cubic InTe4Zn3 (space group No. 215) | ML-r²SCAN+rVV10 | daylight transmittance of a 10 nm film 63.9 %
hexagonal Al2Au3Ge (space group No. 194) | ML-DFT-r2SCAN | universal anisotropy index (5G_V/G_R + K_V/K_R − 6) 1.78
hexagonal CaGd7Sr24 (space group No. 175) | ML-DFT-r2SCAN | longitudinal elastic wave velocity (v_l) 2.76 km s⁻¹
orthorhombic Au3Ni2Sc2 (space group No. 65) | ML-DFT-r2SCAN | daylight transmittance of a 10 nm film 21.6 %
monoclinic Al3Cs2H24K9Ni (space group No. 14) | ML-DFT-r2SCAN | vibrational Helmholtz energy A_vib at 200 K 107.9 meV/atom
K2AuPO4 (space group P21/m) | ML-DFT-r2SCAN | vibrational Helmholtz energy A_vib at 298 K 25 meV/atom
tetragonal Cu2MnPd9 (space group No. 123) | ML-DFT-r2SCAN | DOS at E_F 0.96 per eV per atom
monoclinic MgS4SiSn (space group No. 11) | ML-r²SCAN shifted to the HSE06 gap | V-number 10.0
Au2IrTe4 (space group Imma) | ML-DFT-r2SCAN | electronic density of states at the Fermi level N(E_F) 0.485 per eV per atom
orthorhombic CuLi2S2Se2V (space group No. 25), at T = 300 K | ML-DFT-r2SCAN | κ_L at 100 nm grain size 2.41 W m⁻¹ K⁻¹
cubic K2Se (space group No. 225) | ML-r²SCAN+rVV10 | vibrational Helmholtz energy A_vib at 1000 K -504 meV/atom
tetragonal Ir4TiYZn11Zr12 (space group No. 139) | ML-r²SCAN+rVV10 | LSPR quality factor −ε′/ε″ (λ = 633 nm) 0.06
tetragonal CIr6NZn2 (space group No. 123) | ML-DFT-r2SCAN | elastic tensor component C11 518 GPa
orthorhombic AsIrSe (space group No. 61) | ML-r²SCAN shifted to the HSE06 gap | photon energy at which the direct absorption coefficient reaches 10 μm⁻¹ 2.51 eV
Ca2VWO6 (space group P21/c) | ML-DFT-r2SCAN | Θ_D 572 K
Zr6Rh7Ga16 (space group Fm-3m) | ML-DFT-r2SCAN | daylight transmittance of a 10 nm film 21.7 %